Properties predicted by machine learning for known or invented materials (not simulated directly)

ML-RPBE run on (0 4 1) MnIn4 surface [Cmcm] finished: E_ads(O) from RPBE = 0.07 eV
ML-r2SCAN run on Ce2Sc4Si4Ni7Sn4Ru3 [I-4m2] finished: modulus of rigidity (G) = 72 GPa
ML-r2SCAN+rVV10 run on a-Ge-Se-In-Te (27 at.% Se, 21 at.% In and 15 at.% Te, balance Ge) (remark: a learned potential made the glass) finished: density = 5.48 g/cm³
ML-HSE06 run on Ca3GeO5 [I4132] finished: optical dielectric constant = 3.09
ML-r2SCAN+rVV10 with HSE06 band edges run on TiTe2–arsenene monolayer interface (remark: this method failed a lab check) finished: n-type SBH = 1.31 eV
ML-r2SCAN run on a-HfO2 with a largely disordered Os3Ca metal gate (remark: a learned potential made the glass) finished: unrelaxed work of separation = 3.65 J/m2
ML-r2SCAN run on NaNp5S8 [I-4], (100) surface finished: surface energy per unit area = 0.75 J/m2
ML-r2SCAN+rVV10 run on amorphous Al53Ca36La11 oxide (remark: a learned potential made the glass) finished: ΔEf = -3.33 eV per atom
ML-r2SCAN run on Pd3FN [Pm-3m] finished: K0 = 161 GPa
ML-r2SCAN+rVV10 with HSE06 band edges run on P4/mmm Ba2Nb5O9(001)/F-43m BeTe(100) interface, lattice match 2 (remark: this method failed a lab check) finished: n-type SBH = 1.43 eV
ML-r2SCAN run on Ta3Au on amorphous ZrO2 (remark: a learned potential made the glass) finished: unrelaxed work of separation = 2.90 J/m2
ML-r2SCAN+rVV10 run on LiZnGaAs2 [P-4m2] finished: average linear thermal expansivity at T = 300 K = 12.5 10⁻⁶/K
ML-r2SCAN with HSE06 band edges run on Cd5OS4 [I-4m2], fluorine replacing sulfur (FS) (remark: further charges may be stable) finished: trap level Et − Ev (0/+) = 1.69 eV
ML-r2SCAN run on a-ZrO2 with a NbMg metal gate (remark: a learned potential made the glass; this method failed a lab check) finished: metal gate effective work function = 3.54 eV
ML-r2SCAN run on amorphous P58Fe20Ba22 (remark: a learned potential made the glass; the modulus is about 15% above a fully relaxed glass's) finished: modulus of elasticity = 47.5 GPa
an ML model of the study of adsorption in HSE06 (starting from r2SCAN's structures) run on Ba2AuAs3 [P-3m1], (21-30) surface finished: HSE06 ΔE_ads(O) = -0.02 eV